crystal  symmetry  functional  high-frequency relative permittivity
Sc<sub>6</sub>SeO<sub>12</sub>  R-3  ML-DFT-r2SCAN  4.49